Estimated by a model fitted to DFT

- α-SnO (space group P4/nmm), C on Sn's site next to Ta on Sn's site: ML-HSE06 (remark: shallow levels aren't counted) CBM-referenced depth of ε(+3/+1) 0.57 eV
- tetragonal SrTiO3 (space group I4/mcm), F_O-Y_Sr complex: ML-HSE06 fixed-charge binding energy for F_O(+1) + Y_Sr(+1) → F_O–Y_Sr(+2) -0.2 eV
- zinc-blende GaSb (space group F-43m), Fe interstitial in the first coordination shell of one As atom in place of a host Sb atom: ML-estimated HSE06 fixed-charge binding energy (q = +1) 0.07 eV
- corundum (Al2O3), complex of Sn on the Al site and a N interstitial: estimated HSE06 (remark: shallow levels aren't counted) +2/+1 level, VBM-referenced 2.3 eV
- rhombohedral LaAlO3, first-neighbour pair formed by a single Zn atom replacing Al and Ca substituting for La: ML-predicted HSE06 binding energy (positive if they attract) (Ca_La(-1) + Zn_Al(+1) → Ca_La–Zn_Al(0)) 0.36 eV
- hafnon, HfSiO4, Ta occupying one Si site and a vacant Hf site on neighbouring sites: ML-HSE06 neutral complex dissociation energy 5.16 eV
- wurtzite GaN, interstitial Cr atoms in charge state 0: surrogate r2SCAN migration barrier 1.8 eV
- β-Ga2O3, La_Ga substitution paired with substitutional Nb on the Ga sublattice: surrogate HSE06 (remark: shallow levels aren't counted) +2/+1 level relative to the VBM 2.87 eV
- tetragonal rutile SnO2, nearest-neighbor pair of Nb substituting for Sn and a Mo_Sn substitution: ML-estimated HSE06 (remark: shallow levels aren't counted) +2/+1 level, VBM-referenced 2.23 eV
- β-Si3N4, Zr substituting for Si and the Zn-on-Si substitution on neighbouring sites: surrogate HSE06 (remark: shallow levels aren't counted) transition level for 0/-1 relative to the VBM 0.82 eV
- ZnTe, mobile interstitial Ga in the +3 charge state, zinc-blende: ML-r2SCAN energy barrier for diffusion (excluding formation) 0.99 eV
- cubic BAs (space group F-43m), Ca_B-Y_B complex: ML-estimated HSE06 binding energy (positive if they attract) (Ca_B(+1) + Y_B(0) → Ca_B–Y_B(+1)) 0.53 eV